# Learned estimates of DFT results for possibly hypothetical materials (not calculations)

CaCdVO3Te (space group P21/m, no. 11) | ML-r2SCAN | vibrational free energy (100 K) 47.8 meV/atom
Tl2SiTe4 (space group Pnma, no. 62) | ML-r²SCAN+rVV10 | vibrational free energy (100 K) 6.0 meV/atom
SrGe2Te2Se2 (space group C2/m, no. 12) | ML-r²SCAN+rVV10 | vibrational free energy (100 K) 13.8 meV/atom
AgHfF5 (space group Immm, no. 71) | ML-r2SCAN | vibrational free energy (100 K) 37.5 meV/atom
vanadium trifluoride (space group Pmmn, no. 59) | ML-r2SCAN | vibrational free energy (100 K) 56.2 meV/atom
In2Ge2SnO8 (space group C2/m, no. 12) | ML-r2SCAN | vibrational free energy (100 K) 62.3 meV/atom
YVO3 (space group C2/c, no. 15) | ML-r²SCAN+U | vibrational free energy (100 K) 63.3 meV/atom
PaPuS3 (space group Pnma, no. 62) | ML-r²SCAN+rVV10 | vibrational free energy (100 K) 26.5 meV/atom
Mn2SiO4 (space group I-42d) | ML-r2SCAN | vibrational free energy (100 K) 74.9 meV/atom
MgBa2O3 (space group Cm, no. 8) | ML-r2SCAN | vibrational free energy (100 K) 42.6 meV/atom
lead chloroiodide (space group P1, no. 1) | ML-r²SCAN+rVV10 | vibrational free energy (100 K) 4.3 meV/atom
Sr3Si4C2 (space group Pm-3m) | ML-r2SCAN | vibrational free energy (100 K) 47.2 meV/atom
BaSnSb2O6 (space group Cmcm) | ML-r2SCAN | vibrational free energy (100 K) 53.8 meV/atom
KBTaO4F (space group Cc, no. 9) | ML-r2SCAN | vibrational free energy (100 K) 78.5 meV/atom
MnSnF6 (space group P-1) | ML-r2SCAN | vibrational free energy (100 K) 47.0 meV/atom
Mg7Sn4Bi2Sb2P6 (space group P21/c) | ML-r²SCAN+rVV10 | vibrational free energy (100 K) 28.8 meV/atom
CdInAsS (space group R3m, no. 160) | ML-r2SCAN | vibrational free energy (100 K) 22.3 meV/atom
La4Ag4O4Se3S (space group P4mm) | ML-r2SCAN | vibrational free energy (100 K) 26.7 meV/atom
K2Na4Li3In3As6 (space group I-4) | ML-r²SCAN+rVV10 | vibrational free energy (100 K) 24.1 meV/atom
GaAgPtO4 (space group Fd-3m, no. 227) | ML-r2SCAN | vibrational free energy (100 K) 63.4 meV/atom
Ba4Ir3NbO12 (space group R-3m, no. 166) | ML-r2SCAN | vibrational free energy (100 K) 55.4 meV/atom
ZrCoSn (space group P-62m, no. 189) | ML-r2SCAN | vibrational free energy (100 K) 26.6 meV/atom
Sr2MgSb2 (space group Ibam, no. 72) | ML-r²SCAN+rVV10 | vibrational free energy (100 K) 15.4 meV/atom
AgCoRhF6 (space group P312, no. 149) | ML-r²SCAN+U | vibrational free energy (100 K) 46.1 meV/atom